Estimates from a network trained on simulations for materials that may not exist (not first-principles results).

Calculations on ScAsO4·H2O (space group P-1) with ML-r2SCAN meta-GGA yield an optical dielectric constant of 3.12. With ML-r2SCAN+rVV10, we obtain for the tetragonal tin dioxide (100)/rhombohedral antimony telluride (0001) interface (remark: this method failed a lab check) a work of separation W_sep of 0.30 J/m2. Calculations on the alumina–Y₃Ni interface, interfacial oxygen 2 nm⁻² with ML-r2SCAN meta-GGA (remark: a learned potential made the glass) yield a rigid work of separation of 3.74 J/m2. Calculations on a neutral Na vacancy in KNa7In7GaS16 (space group P-421m) (Na-rich) with ML-r2SCAN meta-GGA yield a formation energy E_f of 3.39 eV.